Si0.0625Ge0.875Sn0.0625/Zn0.5Cd0.5S0.9375Se0.0625, pseudomorphic on GaAs(110) by ML-HSE06 + spin-orbit coupling (remark: this method failed a lab check) -> barrier height for holes going from Si0.0625Ge0.875Sn0.0625 to Zn0.5Cd0.5S0.9375Se0.0625 2.12 eV
GaAs/In0.375Al0.625As0.6875P0.3125, pseudomorphic on InP(110) by ML-HSE06 + spin-orbit coupling (remark: this method failed a lab check) -> barrier height for holes going from GaAs to In0.375Al0.625As0.6875P0.3125 0.49 eV
CdTe0.9375Se0.0625/Mg0.8125Hg0.1875Te, pseudomorphic on CdTe(110) by ML-HSE06 + spin-orbit coupling (remark: this method failed a lab check) -> barrier height for holes going from CdSe0.0625Te0.9375 to Hg0.1875Mg0.8125Te 0.39 eV
Ge/Al0.75Ga0.25As0.375P0.625, pseudomorphic on GaAs0.5625P0.4375(001) by ML-HSE06 + spin-orbit coupling (remark: this method failed a lab check) -> barrier height for holes going from Ge to Al0.75Ga0.25As0.375P0.625 1.45 eV
In0.1875Ga0.8125As0.0625Sb0.9375/AlAs0.5625Sb0.4375 on In0.375Al0.625As(001) by ML-HSE06 + spin-orbit coupling (remark: this method failed a lab check) -> barrier height for holes going from In0.1875Ga0.8125As0.0625Sb0.9375 to AlAs0.5625Sb0.4375 1.04 eV
In0.5625Ga0.4375As0.0625Sb0.9375/AlAs0.125Sb0.875 on GaSb(001) by ML-HSE06 + spin-orbit coupling (remark: this method failed a lab check) -> barrier height for holes going from In0.5625Ga0.4375As0.0625Sb0.9375 to AlAs0.125Sb0.875 0.64 eV
Ga0.5625In0.4375As/Mg0.375Hg0.625S, pseudomorphic on InP(001) by ML-HSE06 + spin-orbit coupling (remark: this method failed a lab check) -> barrier height for holes going from In0.4375Ga0.5625As to Hg0.625Mg0.375S 1.04 eV
Al0.625In0.375As/GaSb0.5P0.5, pseudomorphic on Al0.9375Ga0.0625Sb(001) by ML-HSE06 + spin-orbit coupling (remark: this method failed a lab check) -> barrier height for holes going from In0.375Al0.625As to GaP0.5Sb0.5 -0.50 eV
InP/Cd0.6875Hg0.3125S, pseudomorphic on InP0.9375Sb0.0625(001) by ML-HSE06 + spin-orbit coupling (remark: this method failed a lab check) -> barrier height for holes going from InP to Hg0.3125Cd0.6875S 0.55 eV
Al0.625In0.375P/Ga0.1875In0.8125As, pseudomorphic on GaAs(001) by ML-HSE06 + spin-orbit coupling (remark: this method failed a lab check) -> barrier height for holes going from In0.375Al0.625P to In0.8125Ga0.1875As -1.05 eV
Ga0.875In0.125As/In0.4375Al0.4375Ga0.125P, pseudomorphic on GaAs(001) by ML-HSE06 + spin-orbit coupling (remark: this method failed a lab check) -> barrier height for holes going from In0.125Ga0.875As to In0.4375Al0.4375Ga0.125P 0.78 eV
In0.3125Al0.6875As0.1875Sb0.8125/Al0.875Ga0.125As0.1875Sb0.8125 on In0.8125Ga0.1875Sb(001) by ML-HSE06 + spin-orbit coupling (remark: this method failed a lab check) -> barrier height for holes going from In0.3125Al0.6875As0.1875Sb0.8125 to Al0.875Ga0.125As0.1875Sb0.8125 -0.01 eV
GaAs/AlP0.5As0.5, pseudomorphic on GaP(001) by ML-HSE06 + spin-orbit coupling (remark: this method failed a lab check) -> barrier height for holes going from GaAs to AlAs0.5P0.5 0.93 eV
Ga0.5625Al0.4375Sb/Al0.5In0.5Sb, pseudomorphic on AlSb(110) by ML-HSE06 + spin-orbit coupling (remark: this method failed a lab check) -> barrier height for holes going from Al0.4375Ga0.5625Sb to In0.5Al0.5Sb -0.11 eV
In0.75Al0.25As0.3125P0.125Sb0.5625/Hg0.375Cd0.625S0.25Te0.75, pseudomorphic on MgSe0.1875Te0.8125(110) by ML-HSE06 + spin-orbit coupling (remark: this method failed a lab check) -> barrier height for holes going from In0.75Al0.25As0.3125P0.125Sb0.5625 to Hg0.375Cd0.625S0.25Te0.75 0.37 eV
Mg0.3125Zn0.6875O/Al0.125Ga0.875N on GaN(0001) by ML-HSE06 + spin-orbit coupling (remark: this method failed a lab check) -> barrier height for holes going from Mg0.3125Zn0.6875O to Al0.125Ga0.875N -0.10 eV
InP/In0.25Al0.5625Ga0.1875As0.4375Sb0.5625, pseudomorphic on InP(001) by ML-HSE06 + spin-orbit coupling (remark: this method failed a lab check) -> barrier height for holes going from InP to In0.25Al0.5625Ga0.1875As0.4375Sb0.5625 -0.77 eV
Zn0.25Mg0.75S0.4375Te0.5625/CdTe0.25Se0.75, pseudomorphic on AlSb(001) by ML-HSE06 + spin-orbit coupling (remark: this method failed a lab check) -> barrier height for holes going from Zn0.25Mg0.75S0.4375Te0.5625 to CdSe0.75Te0.25 -0.19 eV
Ga0.625Al0.375As/Al0.75Ga0.25As0.4375Sb0.5625, pseudomorphic on InP(001) by ML-HSE06 + spin-orbit coupling (remark: this method failed a lab check) -> barrier height for holes going from Al0.375Ga0.625As to Al0.75Ga0.25As0.4375Sb0.5625 -0.17 eV
GaSb/InAs0.3125P0.6875 on InAs(001) by ML-HSE06 + spin-orbit coupling (remark: this method failed a lab check) -> barrier height for holes going from GaSb to InAs0.3125P0.6875 0.75 eV
In0.125Ga0.875As0.125Sb0.875/AlSb0.8125As0.1875, pseudomorphic on In0.6875Ga0.3125Sb(001) by ML-HSE06 + spin-orbit coupling (remark: this method failed a lab check) -> barrier height for holes going from In0.125Ga0.875As0.125Sb0.875 to AlAs0.1875Sb0.8125 0.43 eV
ZnTe0.8125Se0.1875/Ga0.6875In0.3125As, pseudomorphic on GaSb(001) by ML-HSE06 + spin-orbit coupling (remark: this method failed a lab check) -> barrier height for holes going from ZnSe0.1875Te0.8125 to In0.3125Ga0.6875As -0.36 eV
AlAs/AlAs0.8125P0.125Sb0.0625, pseudomorphic on GaAs(110) by ML-HSE06 + spin-orbit coupling (remark: this method failed a lab check) -> barrier height for holes going from AlAs to AlAs0.8125P0.125Sb0.0625 -0.12 eV
Ga0.9375Al0.0625As/Ga0.375In0.625As, pseudomorphic on Ge(110) by ML-HSE06 + spin-orbit coupling (remark: this method failed a lab check) -> barrier height for holes going from Al0.0625Ga0.9375As to In0.625Ga0.375As -0.32 eV